Estimates, from a fitted model

ML-estimated bulk modulus K [GPa]:
Rb2CuO2 is 36.1
MgNiSe2 is 62
Fe0.2SeZn0.8 is 60
Nb2Zn3S8 is 36.2
Ti0.7Mn2.3 is 122
GdFe4As12 is 123
orthorhombic NdSbSe (#62) is 70
Be0.08Zn0.92Te is 53
ZnH8Ge6N6S2 is 22.9
BrN is 7.5
AgO3 is 31.6
Sr2S3 is 47.9
Fe3GeN is 193
SrNiCuSi2 is 90
Dy2FeSi4 is 112
Ti0.11S0.89 is 13.8
Sc0.5Zr0.14F3.86 is 14.2
Ba2La(ZnO2)4 is 105
GeB2O4 (Pnma) is 86
Ca2YTaO6 is 150
Ba6Na3Si11B3O26 is 67
Fe0.9W0.1O2 is 168
CuNi2S4 is 103
CuFe2Se3 is 38.3